RaBa4O5 (space group P63/mmc)
functional: ML-HSE06
estimated bandgap energy: 3.5 eV

NaP₂RbZn₂ (space group P3̄m1, #164)
functional: ML-HSE06
estimated bandgap energy: 1.7 eV

NaMnF5 (space group C2/c)
functional: ML-HSE06
estimated bandgap energy: 3.9 eV

Cu3AgSb2As6 (space group P-421c)
functional: ML-HSE06
estimated bandgap energy: 0.0 eV

K₂PdI₄ (potassium tetraiodopalladate) (space group I4/mmm, #139)
functional: ML-HSE06
estimated bandgap energy: 1.8 eV

Ra5In4Te4Se7 (space group Imm2)
functional: ML-HSE06
estimated bandgap energy: 1.9 eV

AgCl₃CsNa (space group P2₁/m, #11)
functional: ML-HSE06
estimated bandgap energy: 4.0 eV

Sr4Zn2Co3N5 (space group C2/c)
functional: ML-G0W0 with spin-orbit coupling
estimated bandgap energy: 0.8 eV

BiO₄Pd₂ (space group Cmce, #64)
functional: ML-HSE06
estimated bandgap energy: 0.0 eV

CH₇F₅N₄Zr (space group Pnma, #62)
functional: ML-HSE06
estimated bandgap energy: 6.4 eV

As₂CaZr (space group R3̄m, #166)
functional: ML-HSE06
estimated bandgap energy: 0.0 eV

N₃RbZr₂ (space group I4/mmm, #139)
functional: ML-HSE06
estimated bandgap energy: 2.2 eV

LiO₅Pd₄ (space group P2/m, #10)
functional: ML-HSE06
estimated bandgap energy: 0.1 eV

As₂BaCoTi (space group I4̄m2, #119)
functional: ML-HSE06
estimated bandgap energy: 0.0 eV

MnCrSe4 (space group C2/m)
functional: ML-HSE06
estimated bandgap energy: 0.0 eV

Al₄BiIn₂LaS₁₂ (space group P1̄, #2)
functional: ML-HSE06
estimated bandgap energy: 2.9 eV